| Crystal | Space group | Method | Cell volume per atom [Å3/atom] |
|---|---|---|---|
| SnTl2SiS4 | I-42m, no. 121 | ML-DFT (r2SCAN) | 26.3 |
| YSi2N3 | Amm2, no. 38 | ML-DFT (r2SCAN) | 12.6 |
| K4SO5 | I4, no. 79 | ML-r2SCAN+rVV10 | 16.9 |
| C10H10ClCrBrO3 | P-1, no. 2 | ML-r2SCAN+rVV10 | 11.2 |
| Ta2SnO7 | Pnma, no. 62 | ML-r2SCAN+rVV10 | 12.2 |
| MnCdCl6 | R-3m, no. 166 | ML-r2SCAN+U+rVV10 | 24.4 |
| NpGaCu2O4 | P-3m1, no. 164 | ML-r2SCAN+U | 13.5 |
| Zn11NiY | C2/m, no. 12 | ML-DFT (r2SCAN) | 14.7 |
| TiCaAs2S6 | P21/c, no. 14 | ML-DFT (r2SCAN) | 22.8 |
| Au3Sc4Hf3Y2La3 | I4/mmm, no. 139 | ML-DFT (r2SCAN) | 25.7 |
| TaMnRh2 | P4/mmm | ML-DFT (r2SCAN) | 14.7 |
| Zr2Y2Ca3Si16N28 | Cm, no. 8 | ML-DFT (r2SCAN) | 11.7 |